Surrogate-model predictions

{"compound": "boron nitride", "space_group": "F-43m, no. 216", "system": "C–La complex (C_N–La_B)", "method": "ML-estimated HSE06 hybrid DFT", "remark": "shallow levels aren't counted", "transition level above valence band (0/-1) [eV]": 2.52}
{"compound": "monoclinic hafnium oxide", "system": "Y–O complex (Y_Hf–O_i)", "method": "surrogate HSE06 hybrid DFT", "remark": "shallow levels aren't counted", "transition level above valence band (-1/-3) [eV]": 2.69}
{"compound": "β-Ga2O3", "space_group": "C2/m", "system": "Y on Ga's site next to a vacancy of Ga", "method": "estimated HSE06 hybrid DFT", "remark": "shallow levels aren't counted", "transition level above valence band (-2/-3) [eV]": 2.13}
{"compound": "sinoite (disilicon dinitride oxide)", "system": "F–Ni complex (F_N–Ni_i)", "method": "estimated HSE06 hybrid DFT", "remark": "shallow levels aren't counted", "transition level above valence band (0/-2) [eV]": 5.12}
{"compound": "silicon", "system": "Te–Li complex (Te_Si–Li_i)", "method": "ML-estimated HSE06 hybrid DFT", "remark": "shallow levels aren't counted", "transition level above valence band (+2/+1) [eV]": 0.34}
{"compound": "β-silicon nitride", "system": "Hf–Zr complex (Hf_Si–Zr_Si)", "method": "estimated HSE06 hybrid DFT", "remark": "shallow levels aren't counted", "transition level above valence band (+1/0) [eV]": 0.04}
{"compound": "indium phosphide", "system": "W–Co complex (W_In–Co_i)", "method": "ML-predicted HSE06 hybrid DFT", "remark": "shallow levels aren't counted", "transition level above valence band (+2/+1) [eV]": 0.84}
{"compound": "gallium arsenide", "system": "Si–N complex (Si_As–N_i)", "method": "ML-predicted HSE06 hybrid DFT", "remark": "shallow levels aren't counted", "transition level above valence band (0/-1) [eV]": 0.94}
{"compound": "4H-silicon carbide", "space_group": "P6_3mc, no. 186", "system": "Si–vacancy complex (Si_C–V_Si)", "method": "estimated HSE06 hybrid DFT", "remark": "shallow levels aren't counted", "transition level above valence band (-1/-2) [eV]": 2.34}
{"compound": "sapphire (alumina)", "system": "As–Li complex (As_O–Li_Al)", "method": "ML-estimated HSE06 hybrid DFT", "remark": "shallow levels aren't counted", "transition level above valence band (+5/+4) [eV]": 0.66}
{"compound": "bixbyite indium oxide", "system": "N–Ti complex (N_O–Ti_In)", "method": "ML-HSE06 hybrid DFT", "remark": "shallow levels aren't counted", "transition level above valence band (+2/0) [eV]": 1.52}
{"compound": "gallium nitride", "system": "Hf–Ga complex (Hf_Ga–Ga_i)", "method": "ML-estimated HSE06 hybrid DFT", "remark": "shallow levels aren't counted", "transition level above valence band (+2/0) [eV]": 2.83}
{"compound": "2H-tungsten disulfide", "system": "Cd–K complex (Cd_W–K_i)", "method": "ML-estimated HSE06 hybrid DFT", "remark": "shallow levels aren't counted", "transition level above valence band (-1/-2) [eV]": 0.87}
{"compound": "wurtzite AlN", "space_group": "P63mc", "system": "La on Al's site next to interstitial vanadium (V, which isn't a vacancy)", "method": "ML-predicted HSE06 hybrid DFT", "remark": "shallow levels aren't counted", "transition level above valence band (+3/+2) [eV]": 1.59}
{"compound": "alpha-tin monoxide", "system": "S–N complex (S_O–N_i)", "method": "estimated HSE06 hybrid DFT", "remark": "shallow levels aren't counted", "transition level above valence band (+1/-1) [eV]": 0.37}
{"compound": "zircon-type hafnium silicate", "system": "In–Sr complex (In_Hf–Sr_Si)", "method": "ML-estimated HSE06 hybrid DFT", "remark": "shallow levels aren't counted", "transition level above valence band (0/-1) [eV]": 1.33}
{"compound": "cuprite (cuprous oxide)", "system": "Cu–Si complex (Cu_O–Si_O)", "method": "ML-predicted HSE06 hybrid DFT", "remark": "shallow levels aren't counted", "transition level above valence band (0/-1) [eV]": 1.66}
{"compound": "hexagonal La2O3", "space_group": "P-3m1", "system": "Be on La's site next to a vacancy of La", "method": "ML-HSE06 hybrid DFT", "remark": "shallow levels aren't counted", "transition level above valence band (-1/-2) [eV]": 1.44}
{"compound": "diamond (carbon)", "system": "N–Ni complex (N_C–Ni_i)", "method": "surrogate HSE06 hybrid DFT", "remark": "shallow levels aren't counted", "transition level above valence band (+2/+1) [eV]": 0.36}
{"compound": "IGZO", "space_group": "P2/m, no. 10", "system": "B–vacancy complex (B_In–V_Zn), long-range-ordered alloy", "method": "ML-estimated HSE06 hybrid DFT", "remark": "shallow levels aren't counted", "transition level above valence band (-1/-2) [eV]": 1.36}
{"compound": "monoclinic ZrO2", "space_group": "P21/c", "system": "C on O's site next to W on Zr's site", "method": "ML-estimated HSE06 hybrid DFT", "remark": "shallow levels aren't counted", "transition level above valence band (+8/+6) [eV]": 1.77}
{"compound": "aluminum arsenide", "system": "Ca–P complex (Ca_Al–P_As)", "method": "surrogate HSE06 hybrid DFT", "remark": "shallow levels aren't counted", "transition level above valence band (+1/0) [eV]": 0.1}
{"compound": "rutile germanium dioxide", "space_group": "P4_2/mnm, no. 136", "system": "Li–vacancy complex (Li_Ge–V_Ge)", "method": "ML-predicted HSE06 hybrid DFT", "remark": "shallow levels aren't counted", "transition level above valence band (-1/-2) [eV]": 1.87}
{"compound": "zinc-blende ZnSe", "space_group": "F-43m", "system": "Cd on Zn's site next to Na on Zn's site", "method": "ML-predicted HSE06 hybrid DFT", "remark": "shallow levels aren't counted", "transition level above valence band (0/-1) [eV]": 0.07}